Estimated by a model fitted to DFT

With ML-predicted HSE06, we obtain for N on O's site next to interstitial K in monoclinic HfO2 (remark: shallow levels aren't counted) a E(+6/+5) − E_VBM of 0.43 eV.
Calculations on Co on Si's site next to Ga on Si's site in 4H-SiC with surrogate HSE06 (remark: shallow levels aren't counted) yield a transition level above valence band (+1/0) of 0.01 eV.
Calculations on Sc on Al's site next to Y on Al's site in θ-Al2O3 with ML-HSE06 yield a fixed-charge binding energy (q = +1) of 0.12 eV.